Source of all values: a machine-learned model estimating the named method's output, not calculations or measurements. Some random noise has been added.

[surrogate r2SCAN+rVV10] The relaxed separation work for the Cr(110)/KCl(110) (rock salt structure) interface after the addition of a sheet density of 9.1e14 B atoms per cm² (remark: this method failed a lab check: a work of adhesion's change between two substrates) is 0.7 J/m2.
Estimated binding energy for a pair of adjacent defects in La2O3 (P-3m1) comprising interstitial Ru and Ta on the La sublattice (remark: all defects neutral) (surrogate HSE06): 2.18 eV.
In this work, the pair binding energy (neutral charge states, negative if unbound) for a complex of S at a site normally held by O and the C-on-Al substitution at nearest-neighbour separation in α-Al2O3 at the surrogate HSE06 level is -0.1 eV.
Method: surrogate HSE06; property: pairing energy (isolated neutral defects minus neutral pair, positive if bound); structure: the 1NN complex of O at a site normally held by As with Li at a site normally held by Ga in InGaAs2; value: 1.7 eV.
We consider Pt at a site normally held by Ge and Au substituting for Si in adjacent positions in the SiGe lattice, for which the surrogate HSE06 association energy (energy released on pairing, with all species neutral) is 0.5 eV.
The surrogate HSE06 data give the defect-pair binding energy for the La_Ge substitutional defect in the first coordination shell of a single Cr interstitial in rutile GeO2 (remark: all defects neutral) as about 3.79 eV.
Q: What is the surrogate HSE06 pair binding strength (energy by which the neutral pair lies below its separate neutral constituents) for a single Cu interstitial as a nearest neighbour of one H atom in place of a host O atom in CeO2? A: 2.3 eV.
The surrogate r2SCAN prediction for the segregation energy per atom (most stable interface position minus a position inside the semiconductor) of interstitial S at the plane of contact between amorphous Si0.6Ca0.4O1.16N0.29 and SiGe(001) (remark: an idealized interface; a learned potential made the glass) is -0.5 eV.
The table lists the surrogate HSE06 stepwise interstitial binding energy for an extra N atom between lattice sites bound to a vacancy whose nearest neighbours include two As in Ge (remark: all defects neutral) as 2.3 eV.
In the case of the 1NN complex of Hf on the Ge sublattice with one Ba atom in place of a host Ge atom in SiGe, ordered as zinc blende (the real alloy is random), the association energy (energy released on pairing, with all species neutral) from surrogate HSE06 is about 0.7 eV.
In this work, the pair dissociation energy (energy needed to split the neutral pair into isolated neutral defects) for C occupying one B site paired with substitutional C on the As site at nearest-neighbour distance in zinc-blende BAs at the surrogate HSE06 level is 1.35 eV.
Note that the surrogate HSE06 pairing energy (isolated neutral defects minus neutral pair, positive if bound) for SrTiO3 (I4/mcm) with a single Pd interstitial sitting right next to an empty Ti lattice site is about 7.6 eV.
Note on Ag(111)/baddeleyite-type ZrO2(-111) with O at a dose of 3.8e14 cm^-2 between film and substrate (remark: this method failed a lab check: a work of adhesion's change between two substrates): relaxed film-substrate work of separation with surrogate r2SCAN+rVV10 is about 1.3 J/m².
Result for the nearest-neighbour configuration of an interstitial Cl atom and Na occupying one Cu site in cuprite Cu2O, surrogate HSE06 level, pairing energy (isolated neutral defects minus neutral pair, positive if bound): 0.94 eV.
